Estimates, from a fitted model

Columns: ML-estimated Debye temperature Θ_D [K]; ML-estimated highest optical phonon frequency [cm-1]; ML-estimated thermal conductivity k [W/mK]; ML-estimated linear thermal expansivity [10⁻⁶/K]
cubic BaPt4In12 (Im-3, #204) 205 180 17 14.3
Ba5Al4Bi5 168 300 1.2 16.1
Gd2Cr3N8 530 940 6.3 8.0
Eu4RhBr 144 140 0.9 25.0
Be3Sb1.94As0.06 345 540 9 14.8
LuV6Al6 506 410 10 9.8
WBr4O 132 730 1.0 28.3
Bi2Rh0.35Au0.65 135 150 12 16.2